Machine-learning estimates, not calculations

compound & symmetry & case & method & remark & result \\
\hline
monoclinic ZrO2 & - & Li_Zr-Si_Zr pair & surrogate HSE06 & shallow levels aren't counted & 0/-1 charge-state transition energy above the VBM 1.08 eV \\
4H-SiC & P63mc & germanium replacing a silicon atom next to sulfur in place of one silicon atom & estimated HSE06 & - & binding energy associated with Ge_Si(0) + S_Si(0) → Ge_Si–S_Si(0) 0.04 eV \\